Estimates from a network trained on simulations for known or invented materials (not calculations).

At the ML-r2SCAN+rVV10 level, AlSb(100) covered by RbAgO(110), coincidence cell 2 (remark: this method failed a lab check) shows a work of interfacial separation of 0.9 J m-2.
According to ML-r2SCAN+rVV10, ε-GaSe(0001) covered by PbSe(100) (remark: this method failed a lab check) has a work of interfacial separation of 0.3 J m-2.
According to ML-r2SCAN+rVV10, Fm-3m SrF2(110) on P-3m1 Pd3P2S8(0001) (remark: this method failed a lab check) has a work of interfacial separation of 0.1 J m-2.
According to ML-r2SCAN+rVV10, Fm-3m TaC(100) on Pnma Cd2GeAs4(100) (remark: this method failed a lab check) has a work of interfacial separation of 1.0 J m-2.
According to ML-r2SCAN+rVV10, CsTbS2(10-11) (R-3m) covered by PdS(101) (remark: this method failed a lab check) has a work of interfacial separation of 0.7 J m-2.
According to ML-r2SCAN+rVV10, Li2S(110) covered by V6Si5(110) (remark: this method failed a lab check) has a work of interfacial separation of 1.0 J m-2.
At the ML-r2SCAN+rVV10 level, Fm-3m Pd(110) on Pbca ZnSb(010) (remark: this method failed a lab check) shows a work of interfacial separation of 3.1 J m-2.
According to ML-r2SCAN+rVV10, Bi2SiO5(110) covered by InGaO3(0001) (remark: this method failed a lab check) has a work of interfacial separation of 1.2 J m-2.
According to ML-r2SCAN+rVV10, YPt3(100) covered by WB(001), coincidence cell 2 (remark: this method failed a lab check) has a work of interfacial separation of 4.3 J m-2.
At the ML-r2SCAN+rVV10 level, Im-3m Ta(100) on P42/mnm Bi2MgO6(100) (remark: this method failed a lab check) shows a work of interfacial separation of 6.4 J m-2.
According to ML-r2SCAN+rVV10, YVO4(100) covered by TiC(100) (remark: this method failed a lab check) has a work of interfacial separation of 0.8 J m-2.
According to ML-r2SCAN+rVV10, SiS2(010) covered by SnS(100) (remark: this method failed a lab check) has a work of interfacial separation of 0.2 J m-2.
According to ML-r2SCAN+rVV10, YB2(10-11) covered by Pt5Se4(001), coincidence cell 2 (remark: this method failed a lab check) has a work of interfacial separation of 2.2 J m-2.
At the ML-r2SCAN+rVV10 level, P63/mmc TaS2(0001) on Im-3m Li(110) (remark: this method failed a lab check) shows a work of interfacial separation of 2.3 J m-2.
At the ML-r2SCAN+rVV10 level, WB(001) covered by V2AlC(0001) (remark: this method failed a lab check) shows a work of interfacial separation of 5.8 J m-2.
According to ML-r2SCAN+rVV10, R-3 ScCl3(0001) on R-3m MgCN2(01-12) (remark: this method failed a lab check) has a work of interfacial separation of 0.2 J m-2.
At the ML-r2SCAN+rVV10 level, SrTiO3(110) covered by Mo(100) (remark: this method failed a lab check) shows a work of interfacial separation of 2.1 J m-2.
At the ML-r2SCAN+rVV10 level, Nb4O5(100) covered by BaF2(110) (remark: this method failed a lab check) shows a work of interfacial separation of 1.2 J m-2.
At the ML-r2SCAN+rVV10 level, cubic LaAlO3(100) covered by NbP(001) (remark: this method failed a lab check) shows a work of interfacial separation of 2.3 J m-2.
According to ML-r2SCAN+rVV10, MgF2(100) covered by KLaO2(0001), coincidence cell 2 (remark: this method failed a lab check) has a work of interfacial separation of 0.1 J m-2.
According to ML-r2SCAN+rVV10, InP(110) covered by MoO3(100), coincidence cell 4 (remark: this method failed a lab check) has a work of interfacial separation of 0.4 J m-2.
According to ML-r2SCAN+rVV10, tetragonal MoO2(100) covered by Sb2Te3(0001), coincidence cell 4 (remark: this method failed a lab check) has a work of interfacial separation of 0.3 J m-2.
At the ML-r2SCAN+rVV10 level, GaAs(110) covered by Ta2C(0001) (remark: this method failed a lab check) shows a work of interfacial separation of 3.0 J m-2.
According to ML-r2SCAN+rVV10, AgAlO2(10-10) covered by CsCl(110) (remark: this method failed a lab check) has a work of interfacial separation of 0.4 J m-2.
According to ML-r2SCAN+rVV10, Na3PaF8(001) covered by LiBr(100) (remark: this method failed a lab check) has a work of interfacial separation of 0.4 J m-2.
At the ML-r2SCAN+rVV10 level, Zn2V2O7(110) covered by SrF2(111) (remark: this method failed a lab check) shows a work of interfacial separation of 0.8 J m-2.
At the ML-r2SCAN+rVV10 level, ScAlN2(010) [wurtzite (10-10)] covered by KGa3(110) (remark: this method failed a lab check) shows a work of interfacial separation of 1.4 J m-2.
At the ML-r2SCAN+rVV10 level, PtGeSe(010) covered by Sm(0001) (remark: this method failed a lab check) shows a work of interfacial separation of 2.8 J m-2.
According to ML-r2SCAN+rVV10, cubic ZrO2(111) covered by SnF4(001), coincidence cell 3 (remark: this method failed a lab check) has a work of interfacial separation of 0.5 J m-2.
At the ML-r2SCAN+rVV10 level, Ti3B4(001) covered by YSe(100) (remark: this method failed a lab check) shows a work of interfacial separation of 1.6 J m-2.
According to ML-r2SCAN+rVV10, AlAs(110) covered by Ag(110), coincidence cell 2 (remark: this method failed a lab check) has a work of interfacial separation of 1.1 J m-2.
At the ML-r2SCAN+rVV10 level, R-3m CdCl2(0001) on Ia-3 Sc2O3(110) (remark: this method failed a lab check) shows a work of interfacial separation of 0.3 J m-2.